Rough figures, taken from calculations and perturbed at random.

The value we adopt for the approximate r2SCAN migration barrier (in all three dimensions) of Zn migration by the interstitial mechanism in BAs (F-43m, zinc-blende, charge 0) (remark: In r2SCAN a form with the displaced host atom further from the guest, or the host further rearranged, lies up to 0.3 eV below the lowest compact form) is 0.7 eV.
For K interstitial migration in tetragonal SnO (singly positive), the migration barrier (within the (0 0 1) plane) at the approximate r2SCAN level of theory is 0.58 eV.
The approximate r2SCAN number for the energy relative to the main interface site (in place of Si, in the third atomic layer of Si) of Se incorporated on Ge or Si sites at the boundary between the Si0.75Ge0.25 layer and the underlying Si(001) (at a coverage of 1.69 × 10¹⁴ atoms cm⁻²) (remark: the alloy is an ordered stand-in) is 0.03 eV.
Turning to the In0.25Ga0.75As0.4375P0.5625/GaAs interface (substrate: GaAs(110)), the approximate HSE06 with spin–orbit coupling electron barrier from the first layer into the second amounts to -0.2 eV.
Modelling diffusion of Si-site O via Si vacancies in diamond-cubic Si (singly negative, unpaired electrons: 1) (remark: The program warned of excitonic_instability at the lowest form or on the highest hop, so an electronic state may not be the lowest; In HSE06 the form with 3 unpaired electrons is 0.09 eV lower, and its own barrier is 2.28 eV) with approximate HSE06, one finds that the migration barrier (in all three dimensions) is about 1.47 eV.
Within approximate r2SCAN+rVV10 with HSE06 band edges, the valence offset (film less substrate) for cubic Rb2TeCl6(100) covered by HfO2(100) [Pca21] comes to -0.8 eV.
The transition level above valence band (0/-2) obtained with approximate r2SCAN for the N-B pair (N_B–B_N) in h-BN is about 2.57 eV.
In the case of Cd3Bi on amorphous HfO2 (remark: a learned potential made the glass), the unrelaxed work of separation from approximate r2SCAN is about 0.09 J/m².
If approximate HSE06 is used for the Ge-F pair (Ge_Si–F_C) in 4H-SiC, the resulting binding energy (positive if they attract) (between neutral defects) is about 0.27 eV.
With the approximate HSE06 functional, the segregation energy (from the interior of AlAs) for C in place of As at the interface of AlAs on GaAs(001) (1.56×10¹⁴ per cm²) works out to -0.14 eV.
